# A fitted model's guesses (not calculations)

Calculations on the (011) facet of AlO2Ti4 (space group #63) with ML-r2SCAN yield a γ_surf of 1.78 J/m².